Compound & Space group & System & Theory & Remark & Result \\
\hline
non-crystalline Zr58Ta7N35 (at.%) & - & - & ML-DFT (r2SCAN) & a learned potential made the glass & density (d) 7.2 g/cm^3 \\
cubic HoTl (110)/TiO2 (100) (P4_2/mnm) interface & - & - & ML-r²SCAN+rVV10 with HSE06 band edges & this method failed a lab check; 4f levels left out & ΦBn 0.4 eV \\
WFe39Co2Si12P4 & Cmm2 & - & ML-DFT (r2SCAN) & - & incompressibility 178 GPa \\
a-SiO2/a-HfO2 heterostructure with a ternary oxide interlayer of 75 cation% Ba and 25 cation% In & - & - & ML-DFT (r2SCAN) & a learned potential made the glass; this method failed a lab check; the HfO2 is largely crystalline & threshold voltage shift ΔVth -1.15 V \\
Rh (111)/baddeleyite-type ZrO2 (001) interface & - & - & ML-r²SCAN+rVV10 with HSE06 band edges & - & ΦBn 1.8 eV \\
BeAlP2S6 & P-31c & - & ML-hybrid DFT (HSE06) & - & predicted band-gap energy 3.2 eV \\
cubic YB6 (111)/cubic Xe (100) stack & - & - & ML-r²SCAN+rVV10 & this method failed a lab check & W_sep 0.2 J m-2 \\
LaFeCuSe2S & P2/m & - & ML-r²SCAN+rVV10 & - & average lattice thermal conductivity κL at 300 K without isotope scattering (Boltzmann transport equation, r2SCAN) 1.6 W/mK \\
NiPt4O5 & P42/mmc & - & ML-DFT (r2SCAN) & - & incompressibility 205 GPa \\
Sr4Au5Al3 & R-3m & - & ML-DFT (r2SCAN) & - & unscreened plasma frequency 3.4 eV \\
non-crystalline Al2O3–HfO2–BaO–SrO (28.2 mol% Al2O3, 44.9 mol% HfO2, 20.5 mol% BaO, 6.4 mol% SrO) & - & - & ML-r²SCAN+rVV10 & a learned potential made the glass & formation energy -3.4 eV/atom \\
Sc2SnTe3S & R3m & - & ML-DFT (r2SCAN) & - & incompressibility 28 GPa \\
VNi2 on GaP(110) & - & - & ML-DFT (r2SCAN) & - & energy per unit interface area 0.6 J m-2 \\
Al2CS & P-4m2 & B on C's site & ML-r²SCAN with HSE06 band edges & further charges may be stable & trap level Et − Ev (0/+) 0.5 eV \\
Bi2CaO4 & R3m & - & ML-hybrid DFT (HSE06) & - & electron effective mass m* 0.6 m_e \\
BaYAgTe3 & Cmcm & substitutional strontium impurity at the silver site & ML-hybrid DFT (HSE06) & further charges may be stable & trap level Et − Ev (0/+) 1.3 eV \\
BaSnB2Se6 & P1 & - & ML-DFT (r2SCAN) & - & elastic shear modulus 19 GPa \\
Al5Rh7(0001) & P3m1 & - & ML-RPBE & - & E_ads of OH (RPBE) 0.0 eV \\
Li6Sc5Al5Pd5 & C2/m & - & ML-DFT (r2SCAN) & - & formation energy per atom -0.6 eV/atom \\
Ba8Sb4H2O & I4/mmm & - & ML-r²SCAN+rVV10 & - & formation energy per atom -1.4 eV/atom \\
NaRhSe2 & P-3m1 & - & ML-DFT (r2SCAN) & - & mh 1.5 m_e \\
(H3O)SbF6 & P-1 & - & ML-r²SCAN+rVV10 & - & mh 20 m_e \\
Sc3CrC4 & Immm & - & ML-DFT (r2SCAN) & - & room-temperature resistivity 61 μΩ-cm \\
Sb (0001)/Ca-terminated CaZrO3 (010) interface & - & - & ML-r²SCAN+rVV10 with HSE06 band edges & - & ΦBn 3.3 eV \\
Pd3CoTe6 & R-3 & neutral tellurium vacancy defect, μ_Te at the Te-rich limit & ML-DFT (r2SCAN) & - & energy of formation 1.3 eV \\
Tl2ZnSnS4 & I-42m & - & ML-hybrid DFT (HSE06) & - & predicted band-gap energy 1.3 eV \\
LiCu3HfTe4 & P-43m & - & ML-DFT (r2SCAN) & - & formation energy per atom -0.6 eV/atom \\
TaRh3 & Pm-3m & Rh and Ta on each other's sites, charge: 0 & ML-DFT (r2SCAN) & - & E_f (close antisite pair) 3.2 eV \\
Sr2Au3Cd5 & Ibam & - & ML-DFT (r2SCAN) & - & elastic shear modulus 13 GPa \\
LaSc0.75Al0.25O3/LaGaO3 heterojunction, pseudomorphic on KNb0.75Sb0.25O3(001) & - & - & an ML model of a dielectric-dependent hybrid+SOC & this method failed a lab check & valence band offset of LaAl0.25Sc0.75O3 with respect to LaGaO3 0.0 eV \\
tellurium trioxide & P4/nmm & - & ML-r²SCAN+rVV10 & - & incompressibility 135 GPa \\
RbTaWO6 & Ima2 & - & ML-hybrid DFT (HSE06) & - & formation energy per atom -2.5 eV/atom \\